Machine-learning estimates, not calculations

SnO2 (P42/mnm), interstitial S diffusion, rutile, charge 0; ML-predicted r2SCAN; long-range migration barrier: 0.71 eV
wurtzite GaN (P63mc), fluorine substituting for nitrogen paired with interstitial gallium; surrogate HSE06; defect-pair binding energy for F_N(0) + Ga_i(+1) → F_N–Ga_i(+1): 1.75 eV